Machine-learning estimates, not calculations

4H-SiC, first-neighbour pair formed by one H atom in an interstitial position and one Ge atom in place of a host Si atom | ML-estimated HSE06 (remark: shallow levels aren't counted) | transition level above valence band (+1/-1): 1.85 eV
diamond cubic Si (Fd-3m), extra Na atom between lattice sites next to an interstitial Si atom | estimated HSE06 (remark: shallow levels aren't counted) | transition level above valence band (+1/0): 0.64 eV
ZB InP, silicon in place of one phosphorus atom beside fluorine replacing a phosphorus atom | estimated HSE06 (remark: shallow levels aren't counted) | transition level above valence band (+1/-1): 1.17 eV
monoclinic HfO2, Mg on Hf's site next to Se on O's site | estimated HSE06 (remark: shallow levels aren't counted) | position of the +6/+4 level above the VBM: 0.49 eV